# Output of a DFT surrogate for real and hypothetical materials (not calculations)

Mo2Tl3NaO8 [P-3m1, no. 164] was studied in ML-PBE0, where its ε_∞ equals 3.6.
NbRbO3 [Pc, no. 7] was studied in ML-DFT (r2SCAN), where its ε_∞ (r2SCAN) equals 4.3.
Al3Ge2As3 [R3m] was studied in ML-r2SCAN and r2SCAN+rVV10, where its ε_∞ equals 10.
Within ML-r2SCAN+U and HSE06, BaRa3Ti2O8 [Cmc21] is found to have an ε_∞ of 3.9.
Within ML-hybrid DFT (HSE06), ZrSrBaS4 [P21/m, no. 11] is found to have an ε_∞ of 4.5.
CsAgOF3 [Pbam] was studied in ML-hybrid DFT (HSE06), where its ε_∞ equals 3.5.
Ba2CaWN4 [Pmn21] was studied in ML-DFT (r2SCAN), where its ε_∞ equals 5.1.
Bi8IrO15 [P1] was studied in ML-DFT (r2SCAN), where its ε_∞ equals 7.4.
Within ML-DFT (r2SCAN), FeCa3N3 [C2/m, no. 12] is found to have an ε_∞ of 7.2.
Within ML-hybrid DFT (HSE06), Zn3V2Ba3Se8S4 [P-1, no. 2] is found to have an ε_∞ of 5.8.
Ba3O6As [C2/m, no. 12] was studied in ML-DFT (r2SCAN), where its ε_∞ (r2SCAN) equals 3.7.
Cd4Sb2O9 [P-3c1] was studied in ML-DFT (r2SCAN), where its ε_∞ equals 4.5.
AlNaPo2 [I4/mcm, no. 140] was studied in ML-r2SCAN and r2SCAN+rVV10, where its ε_∞ equals 8.
AuAsS [Pca21, no. 29] was studied in ML-hybrid DFT (HSE06), where its ε_∞ equals 13.
InK6Cs42B7Sb24 [P-1, no. 2] was studied in ML-hybrid DFT (HSE06), where its ε_∞ equals 5.3.
Within ML-hybrid DFT (HSE06), PbTcAl2O6 [P21, no. 4] is found to have an ε_∞ of 4.6.